Output of a DFT surrogate for known or invented materials:

Sc2ZrP3 (scandium zirconium phosphide) (space group Pnma, #62) by ML-r²SCAN → reflectance (dip in reflectance) 34.4 %
CaCu2SbAs (space group P4/nmm) by ML-r²SCAN → reflectance (dip in reflectance) 29.7 %
Cu6InGa (space group Pbcm) by ML-r²SCAN → reflectance (dip in reflectance) 42.8 %
SrPtGa2Si (strontium platinum gallium silicide) (space group I4mm, #107) by ML-r²SCAN → reflectance (dip in reflectance) 48.2 %